Machine-learning estimates, not calculations

When Fm-3m InTe(100) on P4/mmm TaRu(101) is calculated with estimated r2SCAN+rVV10, the separation work is 2.14 J/m².

We ran estimated r2SCAN+rVV10 on a film of P6_3/mmc Cd(0001) on Fm-3m Na2Se(110) (remark: this method failed a lab check: work of separation) and found that its separation work is 0.49 J/m².